Machine-learning estimates, not calculations

At the surrogate HSE06 level, Mg on Si's site next to Te on O's site in quartz (SiO2) (space group P3221) shows a binding energy (positive if they attract) (between neutral defects) of 5.01 eV. At the ML-HSE06 level, a hydrogen interstitial beside arsenic replacing a hafnium atom in monoclinic HfO2 shows a fixed-charge binding energy for As_Hf(-3) + H_i(-1) → As_Hf–H_i(-4) of 0.07 eV. At the ML-estimated HSE06 level, interstitial Cu next to interstitial H in Ge-I shows a binding energy associated with Cu_i(+1) + H_i(-1) → Cu_i–H_i(0) of 1 eV. According to ML-estimated HSE06, a complex of Ag on the Ge site and a Fe atom at an interstitial site in zinc-blende SiGe (an ordered alloy) has an equilibrium binding energy at mid-gap of 0.91 eV. According to ML-estimated HSE06, a missing aluminum atom beside indium at an aluminum site in wurtzite AlN (space group P63mc) has a binding energy evaluated at the valence band's top of 0.01 eV. According to ML-predicted HSE06, a single F interstitial next to Cu at an interstitial site in diamond cubic Si has a binding energy of the complex formed via Cu_i(+1) + F_i(+1) → Cu_i–F_i(+2) of -0.2 eV. According to ML-predicted HSE06, Br on the C sublattice adjacent to O substituting for C in 4H-SiC has a binding energy for E_F pinned at mid-gap of -0.2 eV. At the surrogate HSE06 level, a nearest-neighbor pair of an extra, interstitial Na atom and a Li interstitial in β-Ga2O3 shows a neutral-state association energy of -0.19 eV. According to surrogate HSE06, vanadium in an interstitial position adjacent to an Al-for-In substitution in bixbyite indium oxide has a complex binding energy (neutral defects, positive if bound) of 0.47 eV. According to estimated HSE06, substitutional S on the O sublattice next to Y in place of one Ge atom in quartz-type GeO2 has a binding energy for S_O(+1) + Y_Ge(0) → S_O–Y_Ge(+1) of 2.37 eV. At the ML-estimated HSE06 level, As occupying one Ga site and Sn occupying one Ga site side by side in hexagonal GaN shows a binding energy (positive if they attract) (between neutral defects) of 0.2 eV. At the ML-estimated HSE06 level, a complex of germanium substituting for carbon and interstitial potassium in diamond shows a neutral binding energy of -0.18 eV. At the ML-estimated HSE06 level, the V_O-Zn_i pair in wurtzite ZnO shows a fixed-charge binding energy for v_O(0) + Zn_i(+2) → v_O–Zn_i(+2) of 0.85 eV. At the surrogate HSE06 level, the Si_Mo-Te_S pair in 2H-MoS2 (space group P63/mmc) shows a complex binding energy, Si_Mo(-2) + Te_S(0) → Si_Mo–Te_S(-2) of 0.25 eV. At the ML-predicted HSE06 level, La replacing a Hf atom beside C in place of one Zr atom in HfZrO4 (space group Pc) (an ordered alloy) shows a charge-conserving binding energy for C_Zr(+1) + La_Hf(-1) → C_Zr–La_Hf(0) of 1.09 eV. According to ML-HSE06, an empty Zn lattice site and a single Ga atom replacing Zn side by side in zinc-blende ZnSe has a binding energy (positive if they attract) (Ga_Zn(+1) + v_Zn(-1) → Ga_Zn–v_Zn(0)) of 0.58 eV.